{"compound": "Hf2Rh2Se7O21", "space_group": "R3, rhombohedral", "method": "an ML model of an optimally tuned hybrid with spin-orbit coupling", "estimated band gap [eV]": 4.44}
{"compound": "monoclinic Ir4Si5(001) grown on orthorhombic Ca2Ge(011), lattice match 2", "method": "ML-r2SCAN+rVV10", "remark": "this method failed a lab check", "work of separation [J/m²]": 2.12}
{"compound": "(20-1)-oriented Ta2PdSe4S2 surface", "space_group": "C2/m, monoclinic", "method": "ML-DFT (r2SCAN)", "surface energy [J/m2]": 0.09}
{"compound": "magnesium tantalate", "space_group": "Pmn21, orthorhombic", "method": "ML-DFT (r2SCAN)", "remark": "without LO-TO splitting", "top optical phonon [cm-1]": 930}
{"compound": "BaZrO3", "space_group": "R-3c", "system": "V on Zr's site", "method": "ML-hybrid DFT (HSE06)", "remark": "further charges may be stable", "transition level above valence band (0/-1) [eV]": 2.63}
{"compound": "lutetium pyrogermanate", "space_group": "C2/m, monoclinic", "system": "neutral vacancy on the O sublattice, oxygen-rich environment", "method": "ML-hybrid DFT (HSE06)", "defect formation energy [eV]": 3.48}
{"compound": "Cd3Te2S", "space_group": "Cc, monoclinic", "system": "T/K = 300", "method": "ML-r2SCAN+rVV10", "isotopically pure lattice thermal conductivity [W/(m K)]": 3.3}
{"compound": "hexagonal NbSe2(0001)/trigonal SrSb2O6(10-11) interface", "method": "ML-r2SCAN+rVV10 with HSE06 band edges", "remark": "this method failed a lab check", "electron barrier [eV]": 2.14}
{"compound": "Sr9Mg10Ni5S24", "space_group": "R-3m, rhombohedral", "method": "ML-hybrid DFT (HSE06)", "electronic permittivity": 5.13}
{"compound": "(031)-oriented bismuth monoxide surface", "space_group": "Pmmn, orthorhombic", "method": "ML-DFT (r2SCAN)", "work function [eV]": 3.65}
{"compound": "Sb2GaSnN6", "space_group": "P-3m1, trigonal", "method": "ML-r2SCAN+rVV10", "estimated band gap [eV]": 0.00}
{"compound": "Sb2O5", "space_group": "P212121", "system": "Se on Sb's site", "method": "ML-hybrid DFT (HSE06)", "remark": "further charges may be stable", "transition level above valence band (+1/0) [eV]": 2.36}
{"compound": "CeSc7", "space_group": "Fm-3m, cubic", "method": "ML-DFT (r2SCAN)", "phonon-limited resistivity at 300 K [μΩ cm]": 97}
{"compound": "Ba2Pd4PtSn3", "space_group": "P-4m2", "method": "ML-DFT (r2SCAN)", "bulk modulus [GPa]": 80}
{"compound": "K5H3S5O14", "space_group": "C2/m, monoclinic", "method": "ML-HSEsol", "estimated band gap [eV]": 6.03}
{"compound": "(31-2)-oriented boron diselenide surface", "space_group": "C2/m, monoclinic", "system": "from the bulk band edges", "method": "ML-r2SCAN+rVV10", "ionization energy [eV]": 5.42}
{"compound": "amorphous S0.33Se0.31In0.18Nb0.18", "method": "ML-r2SCAN+rVV10", "remark": "a learned potential made the glass", "density [g/cm³]": 4.67}
{"compound": "monolayer SnS on Nb2CS2", "method": "ML-r2SCAN+rVV10", "unrelaxed work of separation [J/m²]": 0.41}
{"compound": "a-Sm0.9Nb0.1O1.6/Ga2AsSb gate stack", "method": "ML-r2SCAN with hybrid band edges", "remark": "a learned potential made the glass; this method failed a lab check; 4f levels left out", "electron barrier [eV]": 2.18}
{"compound": "N in Ni at 550 K", "method": "ML-DFT (r2SCAN)", "free energy of segregation to grain boundaries [eV]": -0.87}
{"compound": "Ta(SH)S", "space_group": "R3m, rhombohedral", "method": "ML-hybrid DFT (HSE06)", "estimated band gap [eV]": 2.51}
{"compound": "AuZn contact to c-BN(001)", "method": "ML-DFT (r2SCAN)", "interface energy [J/m²]": 4.63}
{"compound": "Zr4VIn6MoPt4", "space_group": "R-3m, rhombohedral", "method": "ML-DFT (r2SCAN)", "estimated band gap [eV]": 0.00}
{"compound": "(111)-oriented YAl2Ag surface", "space_group": "Pm, monoclinic", "method": "ML-DFT (r2SCAN)", "adsorption energy of N by r2SCAN [eV]": -1.73}